| crystal | theory | remark | electron Schottky barrier [eV] |
|---|---|---|---|
| PtTe on Si(001), with segregated Li | ML-r2SCAN with HSE06 band edges | this method failed a lab check | 0.59 |
| YRh/AlN(000-1) Schottky contact | ML-r2SCAN with HSE06 band edges | this method failed a lab check | 2.66 |
| Sc3CoC4/4H-SiC(000-1) Schottky contact | ML-r2SCAN with HSE06 band edges | this method failed a lab check | 1.09 |
| Y2Au/ZnO(0001) Schottky contact | ML-r2SCAN with HSE06 band edges | this method failed a lab check | -0.20 |
| Ti2Ga3/4H-SiC(0001) Schottky contact | ML-r2SCAN with HSE06 band edges | this method failed a lab check | 0.98 |
| ScSe/3C-SiC(110) Schottky contact | ML-r2SCAN with HSE06 band edges | this method failed a lab check | 0.77 |
| CaGe/AlGaSb2(001) Schottky contact | ML-r2SCAN with HSE06 band edges | this method failed a lab check | 0.19 |
| Gd5Si3/AlN(10-10) Schottky contact | ML-r2SCAN with HSE06 band edges | this method failed a lab check; 4f levels left out | 2.38 |